Ca4Ag2Sn (space group R-3m) was studied in ML-r²SCAN, where its plasma frequency equals 2.80 eV.

Within ML-r²SCAN, Mg3SnN (space group Pm-3m) is found to have a plasma frequency of 4.56 eV.

Within ML-r²SCAN, LaCo2Zn3 (space group P6/mmm) is found to have a plasma frequency of 2.56 eV.

Ti4Ru2Al3 (space group C2/m) was studied in ML-r²SCAN, where its plasma frequency equals 2.14 eV.

Within ML-r2SCAN+rVV10, La6GaBi2Sb4 (space group Immm) is found to have a plasma frequency of 2.20 eV.

Within ML-r²SCAN, Zr2Cu (space group Cmcm) is found to have a plasma frequency of 3.33 eV.

Ga3CrZn2 (space group P4/mmm) was studied in ML-r²SCAN, where its plasma frequency equals 5.36 eV.

Within ML-r²SCAN, AuPt2Ag8 (space group Immm) is found to have a plasma frequency of 6.26 eV.